These calculated values have been blurred a little, so none is exact.

For the W<sub>sep</sub> of an Ir(001)/B-terminated W<sub>2</sub>B(001) stack (remark: this method failed its lab check), approximate r2SCAN+rVV10 yields 5.22 J/m^2.
The approximate r2SCAN+rVV10 W<sub>sep</sub> for cubic LaNi<sub>2</sub>(100) deposited on hexagonal MnAs(10-10) is about 2.34 J/m^2.
Property: W<sub>sep</sub>; system: P42/mnm RuIn3(101) on F-43m ZnSe(110); approximate r2SCAN+rVV10 value: 0.99 J/m^2.
Approximate r2SCAN+rVV10 | P-3m1 La2O2S(0001) on Cmcm Ta3N5(001) | W<sub>sep</sub> | about 1.91 J/m^2
The W<sub>sep</sub> that approximate r2SCAN+rVV10 assigns to NiAl(110) on Zr-ended ZrB2(0001) (aluminium diboride structure) is about 4.7 J/m^2.
For a CuZn(110)/rock salt-type TaN(110) stack, the approximate r2SCAN+rVV10 W<sub>sep</sub> is about 2.64 J/m^2.
Method: approximate r²SCAN; property: work of separation W<sub>sep</sub>; structure: the Ag–Fe bimetal interface; value: 2.40 J/m^2.
What does approximate r2SCAN+rVV10 give for the W<sub>sep</sub> of a CuPd(110)/Ta-terminated tungsten carbide-type TaN(10−11) stack? 4.14 J/m^2.
For a Zn(0001)/ZrSiO<sub>4</sub>(100) stack (remark: this method failed a lab check: a work of adhesion's change between two substrates), the W<sub>sep</sub> expected from approximate r2SCAN+rVV10 is about 0.3 J/m^2.
The W<sub>sep</sub> that approximate r2SCAN+rVV10 assigns to hexagonal Hf(10-11) deposited on hexagonal SrP(10-10) (remark: this method failed a lab check: work of separation) is 2.24 J/m^2.
As for Fm-3m CoSi2(110) on I4/mmm Hf3Te2(001), the W<sub>sep</sub> with approximate r2SCAN+rVV10 comes out at 1.15 J/m^2.
Question: For MgCu2-type YNi<sub>2</sub>(111) deposited on palmierite-type Ba<sub>3</sub>P<sub>2</sub>O<sub>8</sub>(0001) (remark: this method failed a lab check: work of separation), what is the W<sub>sep</sub> in approximate r2SCAN+rVV10? Answer: about 0.4 J/m^2.
